Machine-learning estimates:

| formula | symmetry | case | functional | remark | result |
|---|---|---|---|---|---|
| Y2Te3 | Cc, monoclinic | - | ML-r2SCAN | - | average linear thermal expansion coefficient at room temperature 12.1 ×10⁻⁶ K⁻¹ |
| BaZn8Ga2Cu5Ag | P4/mmm, tetragonal | - | ML-r2SCAN | - | modulus of elasticity in shear 32.1 GPa |
| Na2CuGaO4 | P2/m | - | ML-r2SCAN+U | - | effective mass of holes 2.32 m_e |
| K3LiMo3Se5 | P-1, triclinic | interstitial Li, Δμ at the growth limit of lowest defect ΔHf | ML-r2SCAN with HSE06 band edges | further charges may be stable | E_form (EF at midgap) 0.89 eV |
| I4/mmm In(101) on P21 HfZrO4(10-2) [ferroelectric hafnia (210)] | - | - | ML-r2SCAN+rVV10 | this method failed a lab check | work of separation (WoS) 0.72 J m-2 |
| Ba(HF2)2 | Fddd, orthorhombic | - | ML-r2SCAN | - | heat of formation -2.80 eV atom⁻¹ |
| single-layer MoS2 supported on PdBi2 | - | - | ML-r2SCAN+rVV10 with HSE06 band edges | this method failed a lab check | n-type SBH 0.24 eV |
| CuP2 | P21/c, monoclinic | - | ML-r2SCAN | - | modulus of elasticity in shear 58 GPa |
| single-layer WSi2N4 supported on Ta2Se | - | - | ML-r2SCAN+rVV10 with HSE06 band edges | this method failed a lab check | n-type SBH 0.84 eV |
| Fr2AgScF6 | Fm-3m, cubic | - | ML-HSE06 | - | estimated bandgap 5.61 eV |
| Cs4H2BrF | P2/m, monoclinic | - | ML-r2SCAN+rVV10 | - | heat of formation -1.36 eV atom⁻¹ |
| ZrRuSi deposited on GaP(100) | - | - | ML-r2SCAN with HSE06 band edges | this method failed a lab check | n-type SBH 1.05 eV |
| CuZn(110)/α-MoB-structured MoB(112) | - | - | ML-r2SCAN+rVV10 | this method failed a lab check | interfacial cleavage energy 3.25 J m-2 |
| MoZn2Pt3 | Cmmm, orthorhombic | - | ML-r2SCAN | - | heat of formation -0.46 eV atom⁻¹ |
| (Ge,Ga)Ox-inserted amorphous SiO2/HfO2 (inserted cations: 75% Ge, 25% Ga) | - | - | ML-r2SCAN | a learned potential made the glass; this method failed a lab check; the HfO2 is largely crystalline | Vth shift -0.006 V |
| Ba2PdAg | Fm-3m | (100) surface | ML-r2SCAN | - | specific surface energy 0.54 J m-2 |
| GaAs/In0.25Al0.75As0.375P0.625 heterojunction (substrate: GaAs(001)) | - | - | ML-HSE06+SOC | this method failed a lab check | CBM of the second layer relative to the first layer 0.05 eV |
| LaCu2 on Si(001), with segregated Pt | - | - | ML-r2SCAN with HSE06 band edges | this method failed a lab check | n-type SBH 0.32 eV |
| B14H14O7Mg | P21 | - | ML-r2SCAN+rVV10 | - | effective mass of holes 10.4 m_e |
| LaPdPt2Al2 | P-3m1, trigonal | - | ML-r2SCAN | - | compression modulus 128 GPa |
| ZrScGa | P42/mbc, tetragonal | - | ML-r2SCAN | - | modulus of elasticity in shear 51 GPa |
| Fm-3m NbC(100) on P63/mmc WS2(0001) | - | - | ML-r2SCAN+rVV10 | this method failed a lab check | work of separation (WoS) 0.62 J m-2 |
| Ag(111)/zircon-structured YPO4(100) | - | - | ML-r2SCAN+rVV10 | this method failed a lab check | interfacial cleavage energy 0.62 J m-2 |
| RbTl2BrF2 | P42/nnm | - | ML-r2SCAN+rVV10 | - | me* 0.48 m_e |